# Estimates from a network trained on simulations for real and hypothetical materials (not first-principles results)

When K3Lu2MnNpO12P2 (P2_1/m) (for T = 300 K) is calculated with ML-r2SCAN+U, the lattice thermal conductivity κl in the absence of isotopic disorder is 1.51 W/mK.
When LiZn2AlS4 (lithium zinc aluminum sulfide) (Pmn2_1) is calculated with ML-r2SCAN+rVV10, the direction-averaged phonon thermal conductivity of the isotopically pure crystal at 300 K from the Boltzmann transport equation with r2SCAN is 13.1 W/mK.
We ran ML-r2SCAN+rVV10 on LiCaAs (P4/ncc) and found that its direction-averaged phonon thermal conductivity of the isotopically pure crystal at 300 K from the Boltzmann transport equation with r2SCAN is 5.3 W/mK.
We ran ML-r2SCAN+rVV10 on SiAs4S8 (F-43m) (at 300 K) and found that its lattice thermal conductivity κl in the absence of isotopic disorder is 1.33 W/mK.
When Zr2SeSCl6 (C2/c) (at 300 K) is calculated with ML-r2SCAN+U+rVV10, the lattice thermal conductivity κl in the absence of isotopic disorder is 0.98 W/mK.
We ran ML-r2SCAN+D4 on NaAlTe2 (sodium aluminum telluride) (C2/m) (temperature: 300) and found that its direction-averaged phonon thermal conductivity of the isotopically pure crystal at 300 K from the Boltzmann transport equation with r2SCAN is 0.85 W/mK.
We ran ML-r²SCAN on CuGeAsS (Pca21) (temperature: 300) and found that its direction-averaged phonon thermal conductivity of the isotopically pure crystal at 300 K from the Boltzmann transport equation with r2SCAN is 8.9 W/mK.
When BaZnSeS (R3m) is calculated with ML-r²SCAN, the direction-averaged phonon thermal conductivity of the isotopically pure crystal at 300 K from the Boltzmann transport equation with r2SCAN is 2.06 W/mK.
When CoMoNi3O15P3 (Cc) (for T = 300 K) is calculated with ML-r²SCAN, the lattice thermal conductivity κl in the absence of isotopic disorder is 2.58 W/mK.
When Ba2P4SiTi (I-42d) is calculated with ML-r²SCAN, the direction-averaged phonon thermal conductivity of the isotopically pure crystal at 300 K from the Boltzmann transport equation with r2SCAN is 2.89 W/mK.
When Cd2SnSiAs4 (I-4) (at 300 K) is calculated with ML-r²SCAN, the lattice thermal conductivity κl in the absence of isotopic disorder is 6.4 W/mK.
We ran ML-r²SCAN on Rb2Cs12Se7 (R-3) (temperature: 300) and found that its direction-averaged phonon thermal conductivity of the isotopically pure crystal at 300 K from the Boltzmann transport equation with r2SCAN is 0.41 W/mK.
We ran ML-r²SCAN on W26S53 (tungsten sulfide) (P1) (for T = 300 K) and found that its lattice thermal conductivity κl in the absence of isotopic disorder is 38 W/mK.
We ran ML-r2SCAN+rVV10 on As2HgS4 (P2_1/c) (for T = 300 K) and found that its lattice thermal conductivity κl in the absence of isotopic disorder is 0.94 W/mK.
We ran ML-r2SCAN+rVV10 on CdF42Mn2Ti6Zr12 (Cmce) (for T = 300 K) and found that its lattice thermal conductivity κl in the absence of isotopic disorder is 2.07 W/mK.
When ordered K0.5Li0.5Si (I4_1/acd) (temperature: 300) is calculated with ML-r²SCAN, the direction-averaged phonon thermal conductivity of the isotopically pure crystal at 300 K from the Boltzmann transport equation with r2SCAN is 0.84 W/mK.
We ran ML-r²SCAN on GdMgSi3B3O13 (Cmc21) and found that its direction-averaged phonon thermal conductivity of the isotopically pure crystal at 300 K from the Boltzmann transport equation with r2SCAN is 7.0 W/mK.
We ran ML-r2SCAN+rVV10 on Ba6Bi3Sb (barium bismuth antimonide) (P4/n) and found that its direction-averaged phonon thermal conductivity of the isotopically pure crystal at 300 K from the Boltzmann transport equation with r2SCAN is 0.55 W/mK.
When SiTeS (P21/c) is calculated with ML-r2SCAN+rVV10, the direction-averaged phonon thermal conductivity of the isotopically pure crystal at 300 K from the Boltzmann transport equation with r2SCAN is 1.94 W/mK.
We ran ML-r²SCAN on AgHg2TlS4 (silver mercury thallium sulfide) (Pmn2_1) (for T = 300 K) and found that its lattice thermal conductivity κl in the absence of isotopic disorder is 0.47 W/mK.
We ran ML-r²SCAN on ordered Sc0.5Al0.5N (I-42d) (for T = 300 K) and found that its lattice thermal conductivity κl in the absence of isotopic disorder is 47 W/mK.
When LiMgN3SiSr (C2/m) is calculated with ML-r²SCAN, the direction-averaged phonon thermal conductivity of the isotopically pure crystal at 300 K from the Boltzmann transport equation with r2SCAN is 4.7 W/mK.
We ran ML-r2SCAN+U on FGaIO6V (R3) (for T = 300 K) and found that its lattice thermal conductivity κl in the absence of isotopic disorder is 3.06 W/mK.
We ran ML-r2SCAN+rVV10 on Fr2Se2Te (Immm) (for T = 300 K) and found that its lattice thermal conductivity κl in the absence of isotopic disorder is 0.64 W/mK.
When BaBe4C2Cs2O13 (P6_3mc) (for T = 300 K) is calculated with ML-r2SCAN+U, the lattice thermal conductivity κl in the absence of isotopic disorder is 1.00 W/mK.
We ran ML-r²SCAN on SrCa2MoO6 (strontium calcium molybdenum oxide) (P-1) (for T = 300 K) and found that its lattice thermal conductivity κl in the absence of isotopic disorder is 2.60 W/mK.
When CrBaF4 (C2/c) (at 300 K) is calculated with ML-r2SCAN+U, the lattice thermal conductivity κl in the absence of isotopic disorder is 1.48 W/mK.
When BaTa8O14 (barium tantalum oxide) (Pbam) is calculated with ML-r²SCAN, the direction-averaged phonon thermal conductivity of the isotopically pure crystal at 300 K from the Boltzmann transport equation with r2SCAN is 9.1 W/mK.
When Na2AlF5 (sodium aluminum fluoride) (P1) (for T = 300 K) is calculated with ML-r²SCAN, the lattice thermal conductivity κl in the absence of isotopic disorder is 1.87 W/mK.
When Na8O18Si7 (R-3m) (for T = 300 K) is calculated with ML-r²SCAN, the lattice thermal conductivity κl in the absence of isotopic disorder is 3.3 W/mK.
We ran ML-r²SCAN on BaAgTmS3 (barium silver thulium sulfide) (C222) (for T = 300 K) and found that its lattice thermal conductivity κl in the absence of isotopic disorder is 1.55 W/mK.
We ran ML-r²SCAN on BaLaIn3O7 (barium lanthanum indium oxide) (Cmm2) (for T = 300 K) and found that its lattice thermal conductivity κl in the absence of isotopic disorder is 1.57 W/mK.